# Machine-learning estimates for possibly hypothetical materials

ML-DFT (r2SCAN) run on Nb3Bi4PtSe4 (Pmm2) finished: intrinsic resistivity at 300 K = 85 μΩ-cm
ML-PBEsol+SOC run on CaZn6Ag6Sn6 (P-1) finished: intrinsic resistivity at 300 K = 30.9 μΩ-cm
ML-DFT (r2SCAN) run on Ca4Rh3 (I-43d) finished: intrinsic resistivity at 300 K = 40.3 μΩ-cm
ML-DFT (r2SCAN) run on MgAl3O (P21/m) finished: intrinsic resistivity at 300 K = 17.9 μΩ-cm
ML-DFT (r2SCAN) run on Mg3Fe6Pt4Rh3 (R-3) finished: intrinsic resistivity at 300 K = 20.4 μΩ-cm
ML-PBEsol+SOC run on Cr2FeNi3Pd (Cmmm) finished: intrinsic resistivity at 300 K = 31.7 μΩ-cm
ML-DFT (r2SCAN) run on Sc6V4Fe3Mo2 (P4/mbm) finished: intrinsic resistivity at 300 K = 126 μΩ-cm
ML-PBEsol+SOC run on Ti3SnIr2Ru6O24 (P1) finished: intrinsic resistivity at 300 K = 86 μΩ-cm
ML-DFT (r2SCAN) run on SrCu2 (Imma) finished: intrinsic resistivity at 300 K = 13.8 μΩ-cm
ML-PBEsol+SOC run on Co2PdTe6 (P-31m) finished: intrinsic resistivity at 300 K = 28.6 μΩ-cm
ML-PBEsol+SOC run on ZrWRh6 (P4/mmm) finished: intrinsic resistivity at 300 K = 11.9 μΩ-cm
ML-DFT (r2SCAN) run on YMn4Fe8 (Fmm2) finished: intrinsic resistivity at 300 K = 70 μΩ-cm
ML-PBEsol+SOC run on NaZr2AlTe2 (Im-3m) finished: intrinsic resistivity at 300 K = 59 μΩ-cm
ML-DFT (r2SCAN) run on LiBe2NiAu3 (P63mc) finished: intrinsic resistivity at 300 K = 12.3 μΩ-cm
ML-DFT (r2SCAN) run on Hf4GePd3 (P63/mmc) finished: intrinsic resistivity at 300 K = 85 μΩ-cm
ML-DFT (r2SCAN) run on TmRhIn (P-43m) finished: intrinsic resistivity at 300 K = 38.1 μΩ-cm